These calculated values have been blurred a little, so none is exact

| formula | system | method | fixed-charge binding energy (q = +2) [eV] |
|---|---|---|---|
| polar orthorhombic HfO2 | F substituting for O with interstitial H as its nearest neighbour | approximate HSE06 | -0.25 |